BSb3O9 (P-6c2) by ML-r2SCAN, of the electrons alone, at long wavelengths → birefringence 0.033
RhAl6Si2 (P-62m) by ML-DFT (r2SCAN) → reflectance (550 nm) 64.8 %
tetragonal RhNb8 (I4/mmm, no. 139) by ML-DFT (r2SCAN) → lowest plasma frequency 4.91 eV
monoclinic CdLi2SiS4 (Pc, no. 7), fluorine at the sulfur position, in the growth limit that most favours this defect by ML-r2SCAN with HSE06 band edges (remark: further charges may be stable) → formation energy with Fermi level at valence band top (charge -1) 4.72 eV
cubic cesium silicofluoride (Cs2SiF6) (Fm-3m, no. 225) by ML-DFT (r2SCAN) → distance to the next valence band 0.000 eV
hexagonal MgLa6Sb2 (P-62m, no. 189) by ML-DFT (r2SCAN) → volume 33.9 Å³ per atom
monoclinic MgNa2GeS4 (Pc, no. 7) by ML-DFT (r2SCAN) → largest longitudinal g 195 mV m/N
a-HfO2-CaO (molar ratio 78:22) by ML-r2SCAN with HSE06's shift (remark: a learned potential made the glass; this method failed a lab check) → refractive index at 633 nm 2.014